Machine-learning estimates

Calculations on La3TiN4 in Pmn21 with ML-revTPSS yield a ΔH_f of -1.44 eV/atom.
With ML-r²SCAN+rVV10, we obtain for K2Al2Sb3 in P3112 a predicted band gap of 0.00 eV.
Calculations on a nitrogen-for-sulfur substitution in monoclinic Ca₅TeS₄ in C2/m, monoclinic with ML-r²SCAN with HSE06 band edges (remark: further charges may be stable) yield an acceptor ionization energy (0/-) of 0.39 eV.
Calculations on rhombohedral Ba₁₃Au₂ in R3̄, rhombohedral with ML-r2SCAN meta-GGA yield a rigidity modulus of 5.5 GPa.
With ML-r2SCAN meta-GGA, we obtain for tetragonal Ba₃La₆Y₁₅Pd₈Ru₄ in P4/mmm, tetragonal a ΔH_f of -0.51 eV/atom.
With ML-r²SCAN+rVV10, we obtain for C18H26VN4O4 in P-1 an incompressibility of 14.8 GPa.
With ML-r²SCAN+rVV10, we obtain for the Pt (100)/monolayer GaS junction an energy per unit area to separate the interface into unrelaxed slabs of 1.28 J/m2.
With ML-r2SCAN meta-GGA, we obtain for the (211) surface of Ti4AlSb2 in I4/mcm a work function φ of 4.08 eV.